Approximate values from a learned model:

Task: estimate the ML-r2SCAN result for NbSi2NiPd2Pt2 [F-43m, no. 216].
Answer: predicted energy band gap 0.00 eV

Q: What does ML-r2SCAN give for ordered Cd1.5Hg1.5PCl3 [I4mm, no. 107]?
A: The predicted energy band gap is 2.27 eV.

Q: What does ML-rev-vdW-DF2 give for C2H8NO2P [C2/m]?
A: The predicted energy band gap is 5.25 eV.

Task: estimate the ML-r2SCAN result for In3Pd20P6 [Fm-3m].
Answer: predicted energy band gap 0.00 eV

Task: estimate the ML-r2SCAN result for V3Cu2RhAu [P-6c2, no. 188].
Answer: predicted energy band gap 0.00 eV

Task: estimate the ML-r2SCAN result for Ca2NiAu3Ge4 [P-4m2].
Answer: predicted energy band gap 0.00 eV

Task: estimate the ML-r2SCAN result for BiCuPtS3 [Fmm2].
Answer: predicted energy band gap 0.26 eV

Q: What does ML-r²SCAN+rVV10 give for Li2YbEuIn10N4Cl12 [P21/c, no. 14]?
A: The predicted energy band gap is 0.00 eV.

Task: estimate the ML-r2SCAN result for LuAl31C31H [C2/m].
Answer: predicted energy band gap 0.00 eV

Task: estimate the ML-r2SCAN result for Sr5In2N4 [Cmce, no. 64].
Answer: predicted energy band gap 0.00 eV

Q: What does ML-r2SCAN give for Cs3Yb(SO4)3 [P-1, no. 2]?
A: The predicted energy band gap is 0.83 eV.

Task: estimate the ML-r²SCAN+U result for CaHfMn3Cr3O12 [P1, no. 1].
Answer: predicted energy band gap 0.75 eV

Q: What does ML-r²SCAN+U give for YbCrF5 [C2/c, no. 15]?
A: The predicted energy band gap is 0.00 eV.

Q: What does ML-r2SCAN give for Ca2CoZnN [P4/mmm]?
A: The predicted energy band gap is 0.00 eV.

Task: estimate the ML-r²SCAN+rVV10 result for K4AuI3 [Im-3m, no. 229].
Answer: predicted energy band gap 3.52 eV

Task: estimate the ML-r2SCAN result for Mg3B4O [P-3m1, no. 164].
Answer: predicted energy band gap 0.00 eV

Task: estimate the ML-r²SCAN+rVV10 result for In2PaCl6 [P21/c, no. 14].
Answer: predicted energy band gap 1.23 eV

Task: estimate the ML-r2SCAN result for Pa3Al8Ga [R3m].
Answer: predicted energy band gap 0.00 eV

Task: estimate the ML-r²SCAN+rVV10 result for LaCaInSe4 [I-4, no. 82].
Answer: predicted energy band gap 2.15 eV

Task: estimate the ML-r2SCAN result for Ca3ScO5 [I4/mcm, no. 140].
Answer: predicted energy band gap 0.00 eV

Q: What does ML-r2SCAN give for Pt3In8 [Immm, no. 71]?
A: The predicted energy band gap is 0.00 eV.

Q: What does ML-r²SCAN+rVV10 give for H7C5Br2N2Cl [P21/c, no. 14]?
A: The predicted energy band gap is 2.86 eV.

Q: What does ML-r2SCAN give for YSiCo2 [F-43m]?
A: The predicted energy band gap is 0.00 eV.

Q: What does ML-r2SCAN give for B3Se2SF21 [P31, no. 144]?
A: The predicted energy band gap is 4.88 eV.